Machine-learning estimates for possibly hypothetical materials (not simulated directly):

ML-r²SCAN run on beryllium on 4H-SiC(000-1) finished: specific interface energy γi = 2.04 J/m²